Estimated by a model fitted to DFT

Q: What does ML-estimated r2SCAN+rVV10 give for the interface between Ni (111) and Ta2C (0001) (remark: this method has passed no lab check, and failed one on pairs that react)?
A: The reversible work per unit area to separate the interface into two free surfaces is 5.62 J/m^2.

Q: What does ML-estimated r2SCAN+rVV10 give for TiSe2 (0001) on CuCrO2 (1-102) (remark: this method failed a lab check: work of separation)?
A: The work per unit area to separate the interface into two free surfaces is 0.56 J/m^2.

Q: What does ML-estimated r2SCAN+rVV10 give for P63/mmc Ti2AlN(0001) on F-43m GaAs(111)A (remark: this method failed a lab check: work of separation)?
A: The work per unit area to separate the interface into two free surfaces is 3.17 J/m^2.

Q: What does ML-estimated r2SCAN+rVV10 give for Ga (111) on PbSe (110) (remark: this method failed a lab check: work of separation)?
A: The work per unit area to separate the interface into two free surfaces is 0.93 J/m^2.

Task: estimate the ML-estimated r2SCAN+rVV10 result for Xe (110) on cubic CuI (110).
Answer: work per unit area to separate the interface into two free surfaces 0.21 J/m^2

Task: estimate the ML-estimated r2SCAN+rVV10 result for ThP (100) on TmAu (100).
Answer: work per unit area to separate the interface into two free surfaces 2.02 J/m^2

Q: What does ML-estimated r2SCAN+rVV10 give for ZrSi (001) on RbLaO2 (0001) (remark: this method failed a lab check: work of separation)?
A: The work per unit area to separate the interface into two free surfaces is 0.26 J/m^2.

Q: What does ML-estimated r2SCAN+rVV10 give for the interface between Mo (110) and CoSi2 (111) (remark: this method has passed no lab check, and failed one on pairs that react)?
A: The reversible work per unit area to separate the interface into two free surfaces is 4.36 J/m^2.

Task: estimate the ML-estimated r2SCAN+rVV10 result for Ir (111) on Cd (10-11).
Answer: work per unit area to separate the interface into two free surfaces 3.16 J/m^2

Task: estimate the ML-estimated r2SCAN+rVV10 result for HfB2 (10-11) on KBr (100) (remark: this method failed a lab check: work of separation).
Answer: work per unit area to separate the interface into two free surfaces 0.74 J/m^2

Task: estimate the ML-estimated r2SCAN+rVV10 result for Pa (110) on YMg (110).
Answer: work per unit area to separate the interface into two free surfaces 2.44 J/m^2

Q: What does ML-estimated r2SCAN+rVV10 give for Sn (101) on Ru (0001)?
A: The work per unit area to separate the interface into two free surfaces is 3.1 J/m^2.

Q: What does ML-estimated r2SCAN+rVV10 give for P4/nmm PrOCl(001) on C2/m Al2O3(100)?
A: The work per unit area to separate the interface into two free surfaces is 0.34 J/m^2.

Task: estimate the ML-estimated r2SCAN+rVV10 result for P-6m2 MoC(10-10) on P63/mmc MoS2(0001) (remark: this method failed a lab check: work of separation).
Answer: work per unit area to separate the interface into two free surfaces 0.65 J/m^2

Q: What does ML-estimated r2SCAN+rVV10 give for VTc (100) on Ni3Ge (111)?
A: The work per unit area to separate the interface into two free surfaces is 4.44 J/m^2.

Task: estimate the ML-estimated r2SCAN+rVV10 result for YPt3 (111) on K2S (111) (remark: this method failed a lab check: work of separation).
Answer: work per unit area to separate the interface into two free surfaces 0.72 J/m^2

Task: estimate the ML-estimated r2SCAN+rVV10 result for Cmcm ZrSi2(010) on Fm-3m Co2MnGe(100).
Answer: work per unit area to separate the interface into two free surfaces 4.59 J/m^2

Task: estimate the ML-estimated r2SCAN+rVV10 result for cubic ZnS (100) on HfGeO4 (001).
Answer: work per unit area to separate the interface into two free surfaces 0.53 J/m^2

Q: What does ML-estimated r2SCAN+rVV10 give for the interface between Mo (110) and Mg-terminated KMgF3 (001) (remark: this method failed a lab check: a work of adhesion's change between two substrates)?
A: The reversible work per unit area to separate the interface into two free surfaces is 0.56 J/m^2.

Q: What does ML-estimated r2SCAN+rVV10 give for BaO (100) on ZnAs2 (100)?
A: The work per unit area to separate the interface into two free surfaces is 0.76 J/m^2.

Q: What does ML-estimated r2SCAN+rVV10 give for RbSmS2 (10-11) on RbErS2 (10-11)?
A: The work per unit area to separate the interface into two free surfaces is 1.07 J/m^2.

Q: What does ML-estimated r2SCAN+rVV10 give for Pd(111) on CoSi(110) (FeSi structure) (remark: this method has passed no lab check, and failed one on pairs that react)?
A: The reversible work per unit area to separate the interface into two free surfaces is 3.9 J/m^2.

Q: What does ML-estimated r2SCAN+rVV10 give for Cd (10-11) on MgGeN2 (010) (remark: this method failed a lab check: work of separation)?
A: The work per unit area to separate the interface into two free surfaces is 1.09 J/m^2.

Task: estimate the ML-estimated r2SCAN+rVV10 result for CuRhO2 (01-12) on Ba2PdF6 (100).
Answer: work per unit area to separate the interface into two free surfaces 1.36 J/m^2

Task: estimate the ML-estimated r2SCAN+rVV10 result for Gd2BiO2 (001) on ScNi2 (110).
Answer: work per unit area to separate the interface into two free surfaces 2.71 J/m^2

Task: estimate the ML-estimated r2SCAN+rVV10 result for bcc W (110) on B6As (10-11) (remark: this method failed a lab check: work of separation).
Answer: work per unit area to separate the interface into two free surfaces 4.2 J/m^2

Q: What does ML-estimated r2SCAN+rVV10 give for ZrSe3 (001) on AcOCl (001)?
A: The work per unit area to separate the interface into two free surfaces is 0.34 J/m^2.

Q: What does ML-estimated r2SCAN+rVV10 give for Pd2Si (0001) on Ca4Sb2O (001) (remark: this method failed a lab check: work of separation)?
A: The work per unit area to separate the interface into two free surfaces is 1.43 J/m^2.

Task: estimate the ML-estimated r2SCAN+rVV10 result for Rh(111) on TiSi2(001) (C49 structure) (remark: this method has passed no lab check, and failed one on pairs that react).
Answer: reversible work per unit area to separate the interface into two free surfaces 4.92 J/m^2

Q: What does ML-estimated r2SCAN+rVV10 give for FeNi (101) on MnAl (001)?
A: The work per unit area to separate the interface into two free surfaces is 4.14 J/m^2.

Task: estimate the ML-estimated r2SCAN+rVV10 result for Dy (0001) on V3Sb (110).
Answer: work per unit area to separate the interface into two free surfaces 3.5 J/m^2

Task: estimate the ML-estimated r2SCAN+rVV10 result for CuNbO3 (110) on BaS (100).
Answer: work per unit area to separate the interface into two free surfaces 0.96 J/m^2